Surrogate-model predictions for possibly hypothetical materials.

Ta₃BeMg₄Cl₈ (space group R3̄m)
functional: ML-r2SCAN
E_form: -1.34 eV per atom